Estimated by a model fitted to DFT

crystal, symmetry, system, theory, remark, result
HfZrO4, Pc, "B on Zr's site next to interstitial N, an ordered alloy", estimated hybrid DFT (HSE06), shallow levels aren't counted, (-2/-3) level relative to the valence band maximum 5.42 eV
rhombohedral perovskite LAO, -, complex formed by calcium replacing lanthanum and fluorine in an interstitial position, ML-hybrid DFT (HSE06), shallow levels aren't counted, (-1/-2) level relative to the valence band maximum 1.22 eV
hexagonal lanthana, #164, complex formed by niobium replacing lanthanum and tungsten replacing lanthanum, surrogate hybrid DFT (HSE06), shallow levels aren't counted, (+5/+4) level relative to the valence band maximum 2.6 eV
cubic calcium fluoride, -, complex formed by tantalum replacing calcium and titanium replacing calcium, ML-predicted hybrid DFT (HSE06), shallow levels aren't counted, (+2/+1) level relative to the valence band maximum 5.92 eV
theta-aluminum oxide, -, complex formed by carbon replacing oxygen and zirconium replacing aluminum, ML-predicted hybrid DFT (HSE06), shallow levels aren't counted, (+2/+1) level relative to the valence band maximum 1.72 eV
monoclinic HfO2, P21/c, C on Hf's site next to In on Hf's site, estimated hybrid DFT (HSE06), shallow levels aren't counted, (+1/0) level relative to the valence band maximum 0.78 eV
C-type scandia, -, complex formed by sodium replacing scandium and hydrogen in an interstitial position, ML-estimated hybrid DFT (HSE06), shallow levels aren't counted, (+1/-1) level relative to the valence band maximum 0.83 eV
2H-tungsten diselenide, -, complex formed by beryllium replacing tungsten and beryllium replacing tungsten, ML-hybrid DFT (HSE06), shallow levels aren't counted, (-2/-3) level relative to the valence band maximum 1.12 eV